Machine-learning estimates, not calculations

TiO₂(100) [P4₂/mnm] covered by orthorhombic RuGa₂(010) by ML-r²SCAN+rVV10 → W_sep 0.8 J/m^2
Cmcm BaPd(010) on Fm-3m SrF2(110) by ML-r²SCAN+rVV10 (remark: this method failed a lab check: work of separation) → W_sep 0.4 J/m^2
cubic V₃Sn(100) covered by δ-TaNi₃(010) by ML-r²SCAN+rVV10 → W_sep 4.63 J/m^2
cubic HfRu(111) covered by hexagonal TaSi₂(0001) by ML-r²SCAN+rVV10 → W_sep 5.06 J/m^2
rhombohedral Sr₃P₂O₈(011̄2) covered by cubic Cu₃Au(110) by ML-r²SCAN+rVV10 (remark: this method failed a lab check: work of separation) → W_sep 0.92 J/m^2
Fm-3m KH(100) on Pbam Bi2Al4O9(010) by ML-r²SCAN+rVV10 → W_sep 0.43 J/m^2
orthorhombic BiVO₄(010) covered by cubic C(100) by ML-r²SCAN+rVV10 → W_sep 2.05 J/m^2
cubic VN(100) covered by cubic ErSb(100) by ML-r²SCAN+rVV10 → W_sep 1.22 J/m^2
Pbca ZnSb(010) on R-3m SrCN2(11-20) by ML-r²SCAN+rVV10 → W_sep 0.54 J/m^2
P63/mmc Ti2InN(0001) on Fm-3m K2S(111) by ML-r²SCAN+rVV10 (remark: this method failed a lab check: work of separation) → W_sep 0.51 J/m^2
P63/mmc Ti3Al(10-10) on P63/mmc Pm(0001) by ML-r²SCAN+rVV10 → W_sep 2.86 J/m^2
P63/mmc Zr(10-11) on P4/mmm PdHg(101) by ML-r²SCAN+rVV10 → W_sep 3.15 J/m^2
CoSi(110) (FeSi type)/Nb(110) interface by ML-r²SCAN+rVV10 (remark: this method has passed no lab check, and failed one on pairs that react) → W_sep 3.91 J/m^2
tetragonal PdHg(101) covered by rhombohedral Ni₃C(011̄2) by ML-r²SCAN+rVV10 → W_sep 3.01 J/m^2
TaN-terminated TaN(0001) (ε-TaN structure)/CuPd(110) interface by ML-r²SCAN+rVV10 (remark: this method has passed no lab check, and failed one on pairs that react) → W_sep 2.33 J/m^2
WC-type ZrTe(101̄1) covered by cubic AcH₂(110) by ML-r²SCAN+rVV10 → W_sep 1.39 J/m^2
hexagonal Nb₃S₄(101̄0) covered by rhombohedral LiPb(112̄0) by ML-r²SCAN+rVV10 → W_sep 1.32 J/m^2
NiAl(110) on ZrO2(001) (baddeleyite structure) by ML-r²SCAN+rVV10 (remark: this method failed a lab check: a work of adhesion's change between two substrates) → W_sep 1.26 J/m^2
trigonal Li₂CeP₂(0001) covered by L12 Ni₃Si(111) by ML-r²SCAN+rVV10 (remark: this method failed a lab check: work of separation) → W_sep 1.45 J/m^2
α-Co₂Si(100) covered by orthorhombic NiGe(001) by ML-r²SCAN+rVV10 → W_sep 3.5 J/m^2
tetragonal Bi₂OS₂(001) covered by B1 LiH(100) by ML-r²SCAN+rVV10 → W_sep 0.35 J/m^2
cubic ScAl₃(100) covered by tetragonal MoO₂(100) by ML-r²SCAN+rVV10 → W_sep 2.49 J/m^2
rhombohedral ZnTiO₃(0001) covered by hexagonal K₃As(0001) by ML-r²SCAN+rVV10 → W_sep 1.04 J/m^2
Fm-3m NdS(100) on Fm-3m ScB12(100) by ML-r²SCAN+rVV10 → W_sep 1.94 J/m^2